Predictions of a model fitted to DFT (not calculations):

We ran ML-DFT-r2SCAN on Ba3MgTiWO9 (P63mc) (remark: without LO-TO splitting) and found that its ω_max(Γ) is 838 1/cm.

We ran ML-r2SCAN+rVV10 on orthorhombic Ti3Rb6Cs6SBr22 (C222) (remark: without LO-TO splitting) and found that its ω_max(Γ) is 328 1/cm.

We ran ML-DFT-r2SCAN on monoclinic Al2Ra3Ba3P2O6 (Pm) (remark: without LO-TO splitting) and found that its ω_max(Γ) is 698 1/cm.

We ran ML-r2SCAN+U on cubic ThCu6O8 (Fm-3m) (remark: without LO-TO splitting) and found that its ω_max(Γ) is 626 1/cm.

We ran ML-DFT-r2SCAN on orthorhombic Mn3Cu6Si2PdO12 (Cmc2_1) (remark: without LO-TO splitting) and found that its ω_max(Γ) is 945 1/cm.

When La3CrSi6S6O12 (P312) is calculated with ML-DFT-r2SCAN (remark: without LO-TO splitting), the ω_max(Γ) is 1085 1/cm.

We ran ML-r2SCAN+U on cubic K2PbNiBr6O12 (Fm-3) (remark: without LO-TO splitting) and found that its ω_max(Γ) is 777 1/cm.

When rhombohedral CuDy2SrO5 (R-3) is calculated with ML-DFT-r2SCAN (remark: without LO-TO splitting), the ω_max(Γ) is 627 1/cm.

We ran ML-DFT-r2SCAN on orthorhombic Na2RbPO4 (Pna2_1) (remark: without LO-TO splitting) and found that its ω_max(Γ) is 1076 1/cm.

When Rb2AgTaS4 (Fddd) is calculated with ML-r2SCAN+rVV10 (remark: without LO-TO splitting), the ω_max(Γ) is 432 1/cm.

We ran ML-DFT-r2SCAN on orthorhombic LiGeNbO5 (Pnma) (remark: without LO-TO splitting) and found that its ω_max(Γ) is 976 1/cm.

When trigonal InBaAs (P3m1) is calculated with ML-r2SCANh (remark: without LO-TO splitting), the ω_max(Γ) is 164 1/cm.

We ran ML-DFT-HSE06 on trigonal SrGeWO6 (P312) (remark: without LO-TO splitting) and found that its ω_max(Γ) is 803 1/cm.

We ran ML-DFT-r2SCAN on orthorhombic HfZnCdS4 (Imma) (remark: without LO-TO splitting) and found that its ω_max(Γ) is 368 1/cm.

We ran ML-DFT-r2SCAN on orthorhombic Pt3Al12LaCa2 (Amm2) (remark: without LO-TO splitting) and found that its ω_max(Γ) is 392 1/cm.

We ran ML-r2SCAN+U on Pb(VO)2(PO4)2 (P21/c) (remark: without LO-TO splitting) and found that its ω_max(Γ) is 1188 1/cm.